A fitted model's guesses for known or invented materials (not simulated directly):

Calculations on tetragonal Ra3Hf2O7 in I4/mmm, No. 139 with ML-r2SCAN+rVV10 yield an energy of formation of -3.49 eV per atom.
With ML-r2SCAN meta-GGA, we obtain for a neutral missing Ga atom (v(Ga)) in trigonal BiGaTeO6 in P312, No. 149 (gallium-rich environment) a defect formation energy of 8.91 eV.
Calculations on Li on Dy's site in Li6Dy(YO3)3 in P21/c (in the growth that favours it most) with ML-r2SCAN with HSE06 band edges (remark: further charges may be stable) yield a formation energy with Fermi level in mid gap of -0.13 eV.
Calculations on a Li-for-Be substitution (Li(Be)) in orthorhombic BeGeN2 in Pna21, No. 33 with ML-r2SCAN with HSE06 band edges (remark: further charges may be stable) yield a transition level above valence band (0/-1) of 0.74 eV.
Calculations on the Ga0.75In0.25Sb–ZnTe heterointerface, pseudomorphic on InP(001) with ML-HSE06 with spin–orbit coupling (remark: this method failed a lab check) yield an electron barrier from the first layer into the second of 0.64 eV.
With ML-HSE06 hybrid DFT, we obtain for rhombohedral KErS2 in R-3m, No. 166 (remark: 4f levels left out) an estimated band gap of 3.28 eV.
With ML-r2SCAN meta-GGA, we obtain for Zn2TiGeO6 in R3 a hole mass of 2.38 m_e.
With ML-r2SCAN meta-GGA, we obtain for a (302)-oriented orthorhombic Ti2NiB3 surface in Cmcm, No. 63 a work function of 4.43 eV.
Calculations on a (001)-oriented tetragonal Ba3PdPtO9 surface in P4/mmm, No. 123 with ML-r2SCAN meta-GGA yield a surface energy of 0.52 J/m².
Calculations on the amorphous Ta0.7Al0.3O2.2–GaN interface with ML-r2SCAN with hybrid band edges (remark: a learned potential made the glass; this method failed a lab check) yield an electron barrier of 1.61 eV.
With ML-r2SCAN meta-GGA, we obtain for triclinic Sr3IrO6 in P1, No. 1 a static permittivity of 15.4.
Calculations on tetragonal Ni3Ag2SbTe7 in I-42m, No. 121 with ML-r2SCAN+rVV10 yield a shear modulus of 16.9 GPa.
Calculations on a (10-11)-oriented rhombohedral Na3Zr4Se7 surface in R3, No. 146 with ML-RPBE yield an adsorption energy of N by RPBE of -0.55 eV.
With ML-r2SCAN meta-GGA, we obtain for a (012)-oriented orthorhombic Re6Se14S7 surface in Pcca, No. 54 an ionization potential of 5.32 eV.
With ML-r2SCAN meta-GGA, we obtain for monoclinic Nb5Sb2 in C2/c, No. 15 a plasma frequency of 2.31 eV.
With ML-r2SCAN meta-GGA, we obtain for a (10-11)-oriented hexagonal Zn3CrN3 surface in P63/m, No. 176 a work function of 4.22 eV.